Rough figures, taken from calculations and perturbed at random

At the approximate HSE06 level, the -5 state of vacancy-assisted Sc on Hf sites (with V_Hf) in monoclinic HfO2 (remark: The guest and the vacancy have formal charges of one sign, so they may repel, and be kept together only by the definition) shows a migration energy (along [0 0 1]) of 2.72 eV.
At the approximate HSE06 level, Fe on Ga's site next to interstitial Ga in alpha-GaN (remark: Fe_Ga–Ga_i(+1) has rearranged away from the named sites) shows a binding energy (attraction positive) for Fe_Ga(0) + Ga_i(+1) → Fe_Ga–Ga_i(+1) of 3.56 eV.